Wherever a method is named below, the value is a machine-learned estimate of what it would give, not a calculation or measurement. Some random noise has been added.

The defect binding energy (pair and separate parts all uncharged, positive means bound) for a complex of Au at an interstitial site and interstitial Cl at nearest-neighbour separation in AlAs, according to surrogate HSE06, is 1.2 eV.
In the case of an extra Zr atom between lattice sites as a nearest neighbour of one Mo atom in an interstitial position in ZnS (F-43m) (remark: all defects neutral), the defect-pair binding energy from surrogate HSE06 is about 2.3 eV.
We report the surrogate HSE06 pair stabilization energy (energy saved by combining two neutral defects into a neutral complex) for substitutional F on the Se site and Cl on the Se sublattice side by side in bulk 2H-WSe2 as about 0.4 eV.
Method: surrogate HSE06; property: neutral-state binding energy; structure: the Ru interstitial immediately neighbouring the Mo interstitial in litharge-type SnO; value: about 0.80 eV.
Within surrogate HSE06, the binding energy (drop in energy from two distant neutral defects to one neutral pair) for a pair of adjacent defects in Si2N2O (Cmc21) comprising a single Cl interstitial and a single H atom replacing O comes to about 2.8 eV.
This section concerns a defect pair in WSe2 (P63/mmc) with C substituting for W next to interstitial Hf, whose pair dissociation energy (energy needed to split the neutral pair into isolated neutral defects) in surrogate HSE06 is 5.3 eV.
The surrogate HSE06 prediction for the pair dissociation energy (energy needed to split the neutral pair into isolated neutral defects) of interstitial vanadium and Ca on the Ti sublattice in adjacent positions in the tetragonal SrTiO3 lattice is about 4.2 eV.
Note that the surrogate HSE06 pairwise binding energy for Cr occupying one Si site and a single B interstitial side by side in 3C-SiC (remark: all defects neutral) is 2.6 eV.
Density functional theory with surrogate HSE06 puts the pairwise binding energy for the Bi_O substitutional defect paired with a single S interstitial at nearest-neighbour distance in ZrO2 (remark: all defects neutral) at 1.64 eV.
For vanadium occupying one Zn site as a nearest neighbour of the Pd_Zn substitutional defect in zinc-blende ZnTe, we find the surrogate HSE06 binding energy (cost of moving the two defects far apart, all species neutral) to be 1.6 eV.
Checked the surrogate HSE06 neutral complex binding energy for Ru at an interstitial site next to a single Pt atom replacing Cd in CdTe and got 1.44 eV.
Surrogate HSE06 puts the defect-pair binding energy (all species neutral, positive for attraction) for the first-neighbour pair formed by an extra W atom between lattice sites and the Nb interstitial in C (Fd-3m) at 5.10 eV.
The short answer is that the surrogate HSE06 binding energy (energy released when two neutral defects form a neutral pair) for the C-on-O substitution with a single C atom replacing O as its nearest neighbour in monoclinic HfO2 is 4.27 eV.
